Surrogate-model predictions

{"formula": "CaF2", "sg": "Fm-3m", "case": "As_F-N_i complex", "xc": "ML-estimated HSE06", "remark": "shallow levels aren't counted", "transition level for +3/+2 relative to the VBM [eV]": 2.99}
{"formula": "monoclinic HfO2", "case": "Mn on the Hf sublattice and W occupying one Hf site on neighbouring sites", "xc": "estimated HSE06", "remark": "shallow levels aren't counted", "thermodynamic charge transition level (+3/+2) from the valence band [eV]": 0.64}